Predictions of a model fitted to DFT for real and hypothetical materials (not calculations)

triclinic Mn₂H₁₆N₄O₁₈P₂U₂ (space group No. 2)
functional: ML-HSE06 hybrid DFT
predicted SOC-corrected minimum direct gap: 3.07 eV

rhombohedral K₃Ir(NO₂)₆ (space group No. 166)
functional: ML-HSE06 hybrid DFT
predicted SOC-corrected minimum direct gap: 4.14 eV

Ba2BiNbO6 (space group P4/mmm)
functional: ML-HSE06 hybrid DFT
predicted SOC-corrected minimum direct gap: 1.44 eV

tetragonal ordered CdTe₀.₂S₀.₈ (space group No. 87)
functional: ML-HSE06 hybrid DFT
predicted SOC-corrected minimum direct gap: 1.13 eV

UMoS6 (space group P21/c)
functional: ML-HSE06 hybrid DFT
predicted SOC-corrected minimum direct gap: 1.46 eV

trigonal cesium sodium samarium iodide (CsNa₂SmI₆) (space group No. 164)
functional: ML-r2SCAN+rVV10
remark: 4f levels left out
predicted SOC-corrected minimum direct gap: 3.27 eV

monoclinic HfH₂Cl₆ (space group No. 15)
functional: ML-r2SCAN+rVV10
predicted SOC-corrected minimum direct gap: 4.35 eV

triclinic C₁₄H₁₀O₄Ir (space group No. 2)
functional: ML-HSE06 hybrid DFT
predicted SOC-corrected minimum direct gap: 2.70 eV